These calculated values have been blurred a little, so none is exact

According to approximate HSE, Si_Hf-V_Hf in HfO₂ (Pca2₁, #29) (remark: the host may rearrange around Si_Hf–v_Hf(-2); v_Hf can rearrange into a lower defect) has an Eb for Si_Hf⁰ + V_Hf²⁻ → (Si_Hf–V_Hf)²⁻ (energy released on pairing) of 0.95 eV.

At the approximate HSE level, Ge_Ga-Mg_Ga in monoclinic Ga₂O₃ shows an Eb for Fermi level at the host's own trapped hole's level (energy released on pairing) of 0.15 eV.